## P63/mmc Ti2AlN(0001) on Fm-3m KBr(110)
ML-r2SCAN+rVV10 results
remark: this method failed a lab check
W_sep: 0.64 J/m^2

## AlTaO4 (001)/tetragonal GeO2 (101) stack
ML-r2SCAN+rVV10 results
remark: this method failed a lab check
W_sep: 3.27 J/m^2

## BaSrTi2O6 (100) [perovskite (110)]/Te (10-10) stack
ML-r2SCAN+rVV10 results
remark: this method failed a lab check
W_sep: 0.36 J/m^2

## P4/mmm TiAl(001) on I4/mmm Sr4As2O(001)
ML-r2SCAN+rVV10 results
remark: this method failed a lab check
W_sep: 1.41 J/m^2

## Pnma CaTiO3(001) on F-43m BP(110)
ML-r2SCAN+rVV10 results
remark: this method failed a lab check
W_sep: 1.78 J/m^2

## 6H SiC (0001)A/Ag2ZnSiS4 (010) stack
ML-r2SCAN+rVV10 results
remark: this method failed a lab check
W_sep: 1.91 J/m^2

## Fm-3m TbAs(100) on Fm-3m NaCl(110)
ML-r2SCAN+rVV10 results
remark: this method failed a lab check
W_sep: 0.56 J/m^2

## Ti5Te4 (110)/4H SiC (11-20) stack
ML-r2SCAN+rVV10 results
remark: this method failed a lab check
W_sep: 1.31 J/m^2

## GaP (110)/ScPdSb (100) stack
ML-r2SCAN+rVV10 results
remark: this method failed a lab check
W_sep: 1.01 J/m^2

## R-3m CuRhO2(01-12) on R-3m Ba3V2O8(01-12)
ML-r2SCAN+rVV10 results
remark: this method failed a lab check
W_sep: 1.07 J/m^2

## Fm-3m MnO(100) on Fm-3m NbC(100)
ML-r2SCAN+rVV10 results
remark: this method failed a lab check
W_sep: 2.04 J/m^2

## GaP (110)/TiAl3 (001) stack
ML-r2SCAN+rVV10 results
remark: this method failed a lab check
W_sep: 2.20 J/m^2

## Fm-3m NiSi2(111) on R3m CsGeI3(11-20)
ML-r2SCAN+rVV10 results
remark: this method failed a lab check
W_sep: 0.30 J/m^2

## Ag2GeS3 (100)/NaYS2 (10-14) stack, coincidence cell 3
ML-r2SCAN+rVV10 results
remark: this method failed a lab check
W_sep: 0.47 J/m^2

## Pm-3m NbIr3(100) on F-43m ZnSe(110)
ML-r2SCAN+rVV10 results
remark: this method failed a lab check
W_sep: 2.42 J/m^2

## IrO2 (100)/SnSe (100) [Pnma] stack
ML-r2SCAN+rVV10 results
remark: this method failed a lab check
W_sep: 1.38 J/m^2

## Cu (111)/Y3TaO7 (110) stack
ML-r2SCAN+rVV10 results
remark: this method failed a lab check
W_sep: 1.14 J/m^2

## BaSb2O6 (10-12)/ZnSe (110) stack, coincidence cell 2
ML-r2SCAN+rVV10 results
remark: this method failed a lab check
W_sep: 0.77 J/m^2

## NaInS2 (10-14)/AlInP2 (100) [zincblende (110)] stack
ML-r2SCAN+rVV10 results
remark: this method failed a lab check
W_sep: 0.83 J/m^2

## Pnma Ni3B(010) on Ibam SiSe2(010)
ML-r2SCAN+rVV10 results
remark: this method failed a lab check
W_sep: 1.86 J/m^2

## P6/mmm YSi2(10-10) on I4/mmm Ca4P2O(001)
ML-r2SCAN+rVV10 results
remark: this method failed a lab check
W_sep: 0.95 J/m^2

## CaZrO3 (001)/LiNbO2 (0001) stack
ML-r2SCAN+rVV10 results
remark: this method failed a lab check
W_sep: 0.92 J/m^2

## LaCrO3 (100)/CdTe (110) stack
ML-r2SCAN+rVV10 results
remark: this method failed a lab check
W_sep: 0.63 J/m^2

## R-3c Ga2O3(0001) on Fm-3m SrF2(111)
ML-r2SCAN+rVV10 results
remark: this method failed a lab check
W_sep: 0.91 J/m^2